ML-r2SCAN predicts that InIr2Sb3 (Cmcm) has a cohesive energy of 4.3 eV atom⁻¹.
ML-r2SCAN predicts that NbPt3 (Pm-3m, #221) has a cohesive energy of 6.4 eV atom⁻¹.
ML-r2SCAN predicts that Ti40NbRe32W7 (P4/mmm, #123) has a cohesive energy of 6.6 eV atom⁻¹.
ML-r2SCAN gives Rb4Y14Se14S7 (C2/m, #12) a cohesive energy of 5.2 eV atom⁻¹.
ML-r2SCAN+rVV10 predicts that Ag8H24Cl4N2Pb (Cmc21, #36) has a cohesive energy of 2.8 eV atom⁻¹.
ML-r2SCAN gives W5Ge (P21/m, #11) a cohesive energy of 7.2 eV atom⁻¹.
ML-r2SCAN+rVV10 gives Sr18H16O5 (P-1, #2) a cohesive energy of 3.4 eV atom⁻¹.
ML-r2SCAN predicts that NaLa18Au38 (P4/mmm, #123) has a cohesive energy of 4.4 eV atom⁻¹.